Predictions of a model fitted to DFT (not calculations):

When Pt5AlSn (space group P4/mmm) is calculated with ML-r²SCAN, the total solar absorptance of an opaque surface is 37 %.
We ran ML-r2SCAN+rVV10 and r2SCAN on NdAgTe$_2$ (space group P$\bar{4}$2$_1$m) and found that its strongest IR peak position is 118 1/cm.
We ran ML-r²SCAN on HfZn$_3$ (space group Pm$\bar{3}$m) and found that its Debye temp. (from avg. phonon frequency) is 260 K.
When SrRhGe$_2$Si (space group I4mm) is calculated with ML-r²SCAN, the position of the lowest plasmon resonance is 15 eV.
When Mo3C2 (space group P63/mcm) is calculated with ML-r²SCAN, the V/N is 11 Å³ per atom.
We ran ML-r²SCAN on Sr$_9$Si$_{10}$Sn$_2$H$_{36}$Ir$_6$ (space group P$\bar{3}$m1) and found that its electron density-of-states effective mass is 1.3 m_e.
We ran ML-r2SCAN+rVV10 on LiAuHgGeSe4 (space group I-4) and found that its vibrational Helmholtz energy A$_{vib}$ at 600 K is -209 meV atom⁻¹.
We ran ML-r2SCAN with HSE06 band edges on As on S's site in AgIn5S8 (space group F-43m) (in the growth that favours it most) (remark: further charges may be stable) and found that its energy of formation for net charge -1 with the electron chemical potential at the VBM is 2.1 eV.